Calculated results with some random noise added

Task: estimate the approximate HSE06 result for magnesium on the gallium site beside calcium at a gallium site in β-Ga2O3.
Answer: -1/-2 thermodynamic level (from VBM) 1.02 eV

Q: What does approximate HSE06 give for a complex of a single C atom replacing Al and Ti substituting for Al at nearest-neighbour separation in alpha-Al2O3 (space group R-3c)?
A: The Fermi-level-dependent binding energy at the valence band's top is -0.19 eV.

Task: estimate the approximate HSE06 result for the nearest-neighbour configuration of B occupying one Si site and Ge at a site normally held by Si in α-quartz SiO2.
Answer: ε(0/-1) referenced to the valence band edge 1.84 eV

Task: estimate the approximate r2SCAN result for the Pt interstitial with charge +2 in bixbyite Y2O3.
Answer: activation energy for migration (in all three dimensions) 1.11 eV

Q: What does approximate HSE06 give for substitutional Ge on the Zr sublattice paired with substitutional La on the Zr sublattice in monoclinic ZrO2 (space group P21/c) (remark: the host may rearrange around Ge_Zr–La_Zr(+1))?
A: The E(+2/+1) − E_VBM is 0.37 eV.

Task: estimate the approximate HSE06 result for a nearest-neighbor pair of Ge replacing a Si atom and an As_Si substitution in 4H-SiC.
Answer: binding energy for all-neutral constituents 0.02 eV

Q: What does approximate HSE06 give for one Si atom in place of a host Hf atom in the first coordination shell of substitutional Ca on the Hf site in m-HfO2 (remark: some electrons of Ca_Hf–Si_Hf(-4) may be the host's own; Ca_Hf–Si_Hf(-4) may not be converged; some electrons of Si_Hf(-2) may be the host's own)?
A: The fixed-charge binding energy (q = -4) is 0.14 eV.

Q: What does approximate r2SCAN give for Pt_Mo with a neighbouring V_Mo in Mo (space group Im-3m) (bcc)?
A: The rate-limiting migration barrier (in all three dimensions) is 1.86 eV.

Q: What does approximate HSE06 give for a complex of a H atom at an interstitial site and a H interstitial in rock-salt MgO?
A: The binding energy (positive if they attract) (H_i(+1) + H_i(+1) → H_i–H_i(+2)) is -0.41 eV.

Q: What does approximate HSE06 give for B substituting for Al with S at a site normally held by N as its nearest neighbour in wurtzite AlN?
A: The Fermi-level-dependent binding energy at the conduction band's bottom is 1.45 eV.

Q: What does approximate HSE06 give for substitutional N on the O site paired with Al occupying one Si site at nearest-neighbour distance in zircon-type HfSiO4 (remark: the host may rearrange around Al_Si–N_O(+2))?
A: The transition level above valence band (+3/+2) is 2.06 eV.

Q: What does approximate HSE06 give for W on Mo's site next to a vacancy of Mo in 2H-MoS2?
A: The binding energy (Fermi level at mid-gap) is 0 eV.